NbTi₅Sb₂ [P4̄m2, tetragonal] by ML-r2SCAN meta-GGA => predicted SOC-corrected band gap 0.00 eV
Be₄PtPd [Pmn2₁, orthorhombic] by ML-r2SCAN meta-GGA => spectral width of the hyperbolic regime 0.000 eV
Fe3Ni2Cu3 [P4mm] by ML-r2SCAN meta-GGA => elastic constant C11 268 GPa
Y₇NiI₁₂ [R3̄, rhombohedral] by ML-r²SCAN+rVV10 => E_form (SOC) -1.41 eV per atom
Cu₂ZnGeTe₄(100) [I4̄] on a LaOBr(001) [P4/nmm] substrate by ML-r²SCAN+rVV10 => minimum interfacial distance 3.51 Å
RhNbMnSc [Pmn2₁, orthorhombic] by ML-r2SCAN meta-GGA => C_abs/V of a small sphere in water (400–700 nm) 11.8 μm²/μm³
BOCl [Cm, monoclinic] by ML-r²SCAN+rVV10 shifted to the HSE06 gap => direct absorption edge (α = 10 μm⁻¹) 8.05 eV
Mo3Al [Pm-3n] by ML-r2SCAN meta-GGA => zero-point energy 43.1 meV atom⁻¹
Sr₃Sb₂P₄O₁₆ [C2/c, monoclinic] by ML-HSE06 hybrid DFT => predicted SOC-corrected band gap 5.49 eV
ScTaSn4 [F-43m] by ML-r2SCAN meta-GGA => ε2 at 0.75 eV excluding the intraband (Drude) term 41.9
V₃LuO₉ [P2₁/m, monoclinic] by ML-DD-r²SCANH with spin-orbit coupling => DD-r2SCANH minimum direct gap minus fundamental gap 0.024 eV
Ni₂CuSe₄ [Cmc2₁, orthorhombic] by ML-r2SCAN meta-GGA => elastic constant C12 61 GPa
protactinium(V) fluoride [C2/c, monoclinic] by ML-r²SCAN+rVV10 => vibrational Helmholtz energy A_vib at 50 K 46.2 meV atom⁻¹
C₃O₄ [P4₂/mbc, tetragonal], for T = 300 K by ML-r2SCAN meta-GGA => median heat-carrier MFP 16.7 nm
Pd₄In₃Mg₃Y [Cmmm, orthorhombic] by ML-r2SCAN meta-GGA => solar absorptance at zero transmittance 31.8 %
ZrB₁₂(110) [Fm3̄m] on a VIr₃(110) [Pm3̄m] substrate by ML-r²SCAN+rVV10 => contact potential Vc 0.37 eV